{"formula": "Rh3Mg2Sb", "sg": "P-3m1", "xc": "ML-r2SCAN", "plasma frequency [eV]": 3.68}
{"formula": "PtCo2Ni6Ca3", "sg": "R-3m", "xc": "ML-r2SCAN", "plasma frequency [eV]": 3.12}
{"formula": "Ca2Au3Al2", "sg": "C2/m", "xc": "ML-r2SCAN", "plasma frequency [eV]": 4.43}
{"formula": "TlHf3Ce2LaSe3", "sg": "Amm2", "xc": "ML-r2SCAN+rVV10", "plasma frequency [eV]": 2.31}
{"formula": "Pt2MnAl", "sg": "P4/mmm", "xc": "ML-r2SCAN", "plasma frequency [eV]": 4.35}
{"formula": "InLi5BaP2", "sg": "C2/m", "xc": "ML-r2SCAN", "plasma frequency [eV]": 1.88}
{"formula": "Ga5NiSc2", "sg": "I4/mmm", "xc": "ML-r2SCAN", "plasma frequency [eV]": 4.84}
{"formula": "Mo2BeTiTaHf", "sg": "I4mm", "xc": "ML-r2SCAN", "plasma frequency [eV]": 4.73}
{"formula": "AuCuPd2Ag4", "sg": "R-3m", "xc": "ML-r2SCAN", "plasma frequency [eV]": 6.83}
{"formula": "Zn9Pd3Sr", "sg": "Pm", "xc": "ML-r2SCAN", "plasma frequency [eV]": 4.77}
{"formula": "AlZnCoY", "sg": "F-43m", "xc": "ML-r2SCAN", "plasma frequency [eV]": 3.20}
{"formula": "Y2AlGa4Si6Ni5", "sg": "I4mm", "xc": "ML-r2SCAN", "plasma frequency [eV]": 3.97}
{"formula": "ZrTaAl2", "sg": "Pnma", "xc": "ML-r2SCAN", "plasma frequency [eV]": 2.94}
{"formula": "ZrPdSe2", "sg": "P2_1/c", "xc": "ML-r2SCAN+rVV10", "plasma frequency [eV]": 0.27}
{"formula": "Zn6RuSc2", "sg": "P-3m1", "xc": "ML-r2SCAN", "plasma frequency [eV]": 3.69}
{"formula": "Ti2CoOs2CuAl2", "sg": "P-4m2", "xc": "ML-r2SCAN", "plasma frequency [eV]": 3.38}